We used a machine-learned model to estimate what the named method would give for every value below; these are not calculations or measurements. Some random noise has been added.

Applied to the nearest-neighbour pair of Ca at a site normally held by Hf and Bi on the Hf sublattice in HfO2 (Pca21), ML-estimated HSE06 gives the neutral binding energy (referenced to the two isolated neutral defects, positive if pairing is favoured) as about 4.13 eV.
In this work, the segregation energy (negative when the best interface site is more stable than a site inside the semiconductor) for Ni2Si (Co2Si type) on Ge(110) with Si on a host lattice site at the interface (remark: an idealized interface) at the ML-estimated r2SCAN level is -0.60 eV.
Property: interfacial work of separation; system: VN(001) (rock salt structure) covered first with S at 0.83 monolayer coverage and then with Ag(111) (remark: not checked against measurements); ML-estimated r2SCAN value: about 0.6 J/m2.
Property: binding energy; system: the Cu interstitial adjacent to a substitutional Ni atom in Ge (Fd-3m) (remark: all defects neutral); ML-estimated HSE06 value: about 1.5 eV.
For the nearest-neighbour configuration of a single Fe atom replacing W and an adsorbed Ti atom in monolayer WSe2, the ML-estimated HSE06 defect binding energy (pair and separate parts all uncharged, positive means bound) is 3.65 eV.
